Surrogate-model predictions for materials that may not exist.

| Formula | Symmetry | Case | Method | Tunnelling percent of conductivity |
|---|---|---|---|---|
| Cd₄SSe₃ | P-43m | for T = 300 K | ML-r2SCAN+rVV10 | 2.5 |
| CaAu₂F₈ | P4/mcc | for T = 300 K | ML-r2SCAN | 16.1 |